Rough figures, taken from calculations and perturbed at random.

When the H-H pair (H_i–H_i) in alpha-aluminium oxide (R-3c) is treated with approximate HSE, the binding energy (positive if they attract) (H_i(+1) + H_i(+1) → H_i–H_i(+2)) is 0.36 eV.
Entry for the Mg-Sn pair (Mg_In–Sn_In) in c-indium sesquioxide: approximate r²SCAN binding energy (positive if they attract) (Mg_In(0) + Sn_In(+1) → Mg_In–Sn_In(+1)) = about 0.2 eV.
Modelling the Cu-Zn pair (Cu_Ga–Zn_Ga) in ZB gallium monoarsenide with approximate r²SCAN, one finds that the binding energy (positive if they attract) (Cu_Ga(0) + Zn_Ga(-1) → Cu_Ga–Zn_Ga(-1)) is -0.4 eV.
Checked the approximate HSE binding energy (positive if they attract) (P_Si(-1) + v_O(-2) → P_Si–v_O(-3)) for the P-vacancy pair (P_Si–V_O) in zircon-type ZrSiO4 and got 1.9 eV.
When the C-Y pair (C_O–Y_Zr) in ordered Hf0.5Zr0.5O2 (Pc, an ordered alloy) is treated with approximate HSE, the binding energy (positive if they attract) (C_O(+3) + Y_Zr(-1) → C_O–Y_Zr(+2)) is 0.68 eV.
